Approximate values from a learned model for materials that may not exist (not simulated directly)

Formula  Symmetry  Method  Interband ε2 (1.5 eV)
Ge5 Si2 Sr4  Cm  ML-DFT (r2SCAN)  14.7
Au1 Sn1 Sr2  P4/mmm  ML-DFT (r2SCAN)  14.9
AcGa  Cmcm  ML-DFT (r2SCAN)  23.9
ordered NiSn0.25Ge0.75  P2_1/m  ML-DFT (r2SCAN)  24.9
Al4 La5 Zr1  P4/mmm  ML-DFT (r2SCAN)  34.0
Ge3 Hf2 Lu3  P-4m2  ML-DFT (r2SCAN)  20.6
Au1 Rh9 Ru2  P4/mmm  ML-DFT (r2SCAN)  55.1
Ni1 Ta1 V1  Imma  ML-DFT (r2SCAN)  35.1
Ag9 Ba2 Hf3 Zn2  Cmcm  ML-DFT (r2SCAN)  22.7
C1 O1 Sc2  R-3m  ML-DFT (r2SCAN)  8.1
ScSbTe  P4/nmm  ML-r²SCAN+rVV10  11.6
Zn4Co3SbPt5  C2/c  ML-DFT (r2SCAN)  29.4